formula & space group & theory & result \\
\hline
VMnLaO6 & #42 & ML-r²SCAN+U and HSE06 & ε_inf 5.26 \\
Ag2ZnSiSeS3 & Pc & ML-r²SCAN & electronic dielectric permittivity ε_el (r2SCAN meta-GGA) 5.97 \\
MnLuKS3 & #63 & ML-r²SCAN and r²SCAN+rVV10 & ε_inf 4.73 \\
Al4Ca3O9 & #35 & ML-r²SCAN & ε_inf 2.86 \\
Ta2MgSr3O9 & #164 & ML-r²SCAN & electronic dielectric permittivity ε_el (r2SCAN meta-GGA) 4.05 \\
InLa3O6 & #102 & ML-r²SCAN & electronic dielectric permittivity ε_el (r2SCAN meta-GGA) 4.10 \\
FeGa2S5 & Pnma & ML-HSE & ε_inf 6.94 \\
NbZrONS2 & #4 & ML-r²SCAN & electronic dielectric permittivity ε_el (r2SCAN meta-GGA) 9.8 \\
IrLu2O5 & #63 & ML-PBE0 & ε_inf 5.00 \\
Cs7AsTe2 & R3 & ML-r²SCANh & ε_inf 4.30 \\
PdCo3CrBa3O13 & #7 & ML-HSE & ε_inf 5.46 \\
AgCu2TaTeSe3 & Cm & ML-r²SCAN & electronic dielectric permittivity ε_el (r2SCAN meta-GGA) 6.75 \\
SnCrRa2O6 & #1 & ML-r²SCAN+U and PBEsol+U & ε_inf 6.13 \\
Cd3K2Cs18Se12S2 & #11 & ML-r²SCAN and r²SCAN+rVV10 & ε_inf 3.72 \\
NiV2O10As2 & #14 & ML-HSE & ε_inf 3.87 \\
NbBaO2N & #46 & ML-r²SCANh & ε_inf 6.23 \\